ML estimates for materials that may not exist (not calculations).

With ML-HSE06 hybrid DFT, we obtain for gallium orthoniobate (I41md) an estimated direct gap Eg^dir of 3.56 eV.